Surrogate-model predictions

With ML-estimated r²SCAN+rVV10, we obtain for Im-3m Nb(110) on I41/amd LuVO4(110) (remark: this method failed a lab check: work of separation) an interfacial work of separation of 1.97 J/m2.
Calculations on KLaO2 (10-14) with an Ag2BaS2 (10-11) overlayer with ML-estimated r²SCAN+rVV10 yield an interfacial work of separation of 0.51 J/m2.
Calculations on SrAg5 (0001) with an Al (100) overlayer with ML-estimated r²SCAN+rVV10 yield an interfacial work of separation of 2.1 J/m2.
With ML-estimated r²SCAN+rVV10, we obtain for P213 PdGa(111) on F-43m ZnS(111)B (remark: this method failed a lab check: work of separation) an interfacial work of separation of 1.56 J/m2.
Calculations on Pnma ZrGe(001) on C2/c Ta2O5(110) with ML-estimated r²SCAN+rVV10 (remark: this method failed a lab check: work of separation) yield an interfacial work of separation of 1.2 J/m2.
Calculations on Fm-3m LaTe(100) on P-4m2 InGaAs2(100) [zincblende (110)] with ML-estimated r²SCAN+rVV10 (remark: this method failed a lab check: work of separation) yield an interfacial work of separation of 1.02 J/m2.
With ML-estimated r²SCAN+rVV10, we obtain for Pmmn Cu3Al(100) on P63/mmc Zr(10-10) an interfacial work of separation of 3.43 J/m2.
Calculations on Pm-3m ThRh3(100) on Pbam Ru5Si3(100) with ML-estimated r²SCAN+rVV10 yield an interfacial work of separation of 4.88 J/m2.